A fitted model's guesses for known or invented materials (not simulated directly).

When a (202̄3) slab of MgCoS₂ (P6₃/mmc) is calculated with ML-r2SCAN+rVV10, the surface energy is 0.95 J/m². We ran ML-DFT (r2SCAN) on a (010) slab of Pd₄Si (P1̄) and found that its surface energy is 1.50 J/m². We ran ML-DFT (r2SCAN) on a (101) slab of Si₃Se₂S₄ (Ibam) and found that its surface energy is 0.12 J/m². When a (100) slab of C₆H₈N₂O₂S (P1̄) is calculated with ML-DFT (r2SCAN), the surface energy is 0.08 J/m². We ran ML-r2SCAN+rVV10 on a (102) slab of Tl₂MnSiSe₄ (I4̄2m) and found that its surface energy is 0.37 J/m². When the (001) surface of Li4HfTe4 (I-42m) is calculated with ML-r2SCAN+rVV10, the surface energy is 0.28 J/m². When a (0001) slab of Pa₂CCl₂ (R3̄m) is calculated with ML-r2SCAN+D4, the surface energy is 0.10 J/m². When a (401) slab of Hf₃Pd₄As₃ (Pnma) is calculated with ML-DFT (r2SCAN), the surface energy is 1.40 J/m². We ran ML-DFT (r2SCAN) on a (103) slab of Y₉Al₆Cu₄Ni₃Au₂ (I4̄m2) and found that its surface energy is 1.41 J/m². We ran ML-DFT (r2SCAN) on a (001) slab of Sc₃GaN (P4/mbm) and found that its surface energy is 1.58 J/m². We ran ML-DFT (r2SCAN) on a (100) slab of Nb₂V₆GaCu₆ (Fm3̄m) and found that its surface energy is 2.22 J/m². We ran ML-DFT (r2SCAN) on a (110) slab of TiPd₄As₂ (P4₂/mnm) and found that its surface energy is 1.10 J/m².